Estimated by a model fitted to DFT

Formula & Functional & Remark & Result \\
\hline
trigonal GST (0001)/hexagonal lanthanum fluoride selenide (10$\bar{1}$2) interface & ML-r2SCAN+rVV10 & - & interface separation energy 0.41 J m⁻² \\
CuAu (101)–titanium monosilicide (001) interface & ML-r2SCAN+rVV10 & this method has passed no lab check, and failed one on pairs that react & work of interfacial separation per unit area 2.79 J m⁻² \\
Pn-3m SiC2N4(111) on R-3 CaSnO3(0001) & ML-r2SCAN+rVV10 & - & interface separation energy 1.38 J m⁻² \\
cubic actinium dihydride (110)/hexagonal Pt$_{2}$Si$_{3}$ (0001) interface & ML-r2SCAN+rVV10 & - & interface separation energy 1.75 J m⁻² \\
monoclinic tantalum ditelluride (20$\bar{1}$)/hexagonal SrPd$_{5}$ (0001) interface & ML-r2SCAN+rVV10 & - & interface separation energy 1.7 J m⁻² \\
cubic tin telluride (100)/cubic sodium chloride (100) interface & ML-r2SCAN+rVV10 & - & interface separation energy 0.23 J m⁻² \\
β-Lu$_{2}$Si$_{2}$O$_{7}$ (010)/trigonal magnesium bromide (0001) interface & ML-r2SCAN+rVV10 & - & interface separation energy 0.35 J m⁻² \\
I4/m Nb5Te4(100) on Fd-3m Bi2Ir2O7(110) & ML-r2SCAN+rVV10 & - & interface separation energy 1.54 J m⁻² \\
cubic V$_{3}$Sn (110)/fcc rhodium (111) interface & ML-r2SCAN+rVV10 & - & interface separation energy 6.15 J m⁻² \\
cubic ScPd$_{3}$ (110)/monoclinic Ti$_{8}$Se$_{3}$ (20$\bar{1}$) interface & ML-r2SCAN+rVV10 & - & interface separation energy 4.29 J m⁻² \\
cubic iridium (111)/cubic ytterbium (111) interface & ML-r2SCAN+rVV10 & - & interface separation energy 3.78 J m⁻² \\
rhombohedral RbDyS$_{2}$ (10$\bar{1}$1)/tetragonal Th$_{2}$N$_{2}$Te (102) interface & ML-r2SCAN+rVV10 & - & interface separation energy 0.75 J m⁻² \\
Pnma NaMgF3(001) on F-43m AlP(110) & ML-r2SCAN+rVV10 & - & interface separation energy 1.34 J m⁻² \\
niobium (110)–TiAl-terminated Ti$_{3}$AlN (001) interface & ML-r2SCAN+rVV10 & this method has passed no lab check, and failed one on pairs that react & work of interfacial separation per unit area 3.45 J m⁻² \\
tetragonal pentavanadium trisilicide (110)/cubic barium sulfide (100) interface & ML-r2SCAN+rVV10 & this method failed a lab check: work of separation & interface separation energy 1.16 J m⁻² \\
monoclinic indium tantalate (110)/hexagonal aluminum nitride (10$\bar{1}$0) interface & ML-r2SCAN+rVV10 & - & interface separation energy 2.1 J m⁻² \\
cubic germanium telluride (110)/zinc-blende zinc telluride (100) interface & ML-r2SCAN+rVV10 & - & interface separation energy 0.41 J m⁻² \\
Mn5Si3-type Y$_{5}$Si$_{3}$ (10$\bar{1}$0)/fcc silver (100) interface & ML-r2SCAN+rVV10 & - & interface separation energy 2.18 J m⁻² \\
tetragonal potassium tetrachloroplatinate (100)/rhombohedral TlErS$_{2}$ (0001) interface & ML-r2SCAN+rVV10 & - & interface separation energy 0.36 J m⁻² \\
P4132 Nb3Al2C(110) on Pm-3m SrHg(110) & ML-r2SCAN+rVV10 & - & interface separation energy 2.05 J m⁻² \\
orthorhombic Nb$_{3}$B$_{4}$ (001)/rhombohedral molybdenum disulfide (0001) interface & ML-r2SCAN+rVV10 & this method failed a lab check: work of separation & interface separation energy 1.63 J m⁻² \\
orthorhombic LaRh (001)/tetragonal tin (101) interface & ML-r2SCAN+rVV10 & - & interface separation energy 2.22 J m⁻² \\
cubic LuMg (100)/trigonal tantalum hemicarbide (01$\bar{1}$1) interface & ML-r2SCAN+rVV10 & - & interface separation energy 2.86 J m⁻² \\
fcc gold (111)/trigonal tin disulfide (0001) interface & ML-r2SCAN+rVV10 & this method failed a lab check: work of separation & interface separation energy 0.47 J m⁻² \\